Estimates, from a fitted model

Columns: ML-estimated Debye temperature [K]; ML-estimated volume per atom V₀ [Å³]; ML-estimated bulk modulus B [GPa]
LaZnSn2 (I-42m): 252 25.2 65
Mo5GaB2 (I4/mcm): 481 12.79 263
CCoNi3: 380 9.93 214
LaScTeO6: 434 13.78 130
Zn3As2H16S16: 239 16.90 14.3
Cd2Ge: 231 22.7 59
Cu2.9492Al0.6362Ga0.2726Be0.142: 351 12.33 132
CeGdAl3: 298 22.6 71
CsSb2: 132 42.7 15.9
CdCoPb: 197 19.42 69
NaAlTe2O6: 347 13.72 54
Co1.86Fe0.14CrGa: 391 12.03 196
Ni6Mn6C: 413 11.74 144
Ag2SAl (F-43m): 202 17.93 80
Zr20Te3P6: 307 20.1 123
InSnSb: 176 28.4 47.3
Y2CuP3: 378 19.24 95
SrNi2: 250 17.09 83
EuLi4P3: 395 17.16 42.0
NbSeAsMnZr: 312 17.71 114
BaPtO3: 259 14.78 90
IrNi2: 404 12.08 249
Ba0.04Sr1.96FeOsO6 (Fm-3m): 414 12.31 158
CoNiSb (F-43m): 321 14.60 145
Ti2Fe0.3Ir3.7B3: 395 11.60 291
LaMo2Pt2: 212 19.02 167
Cr3La2Si5: 398 17.42 106
SrCr2P2: 345 18.16 71
GeSb: 218 26.3 40.8
EuSc2Zn13Si2Ni2: 342 15.76 93
S0.38Fe1.62As: 359 13.48 126
CuAg3: 245 15.77 112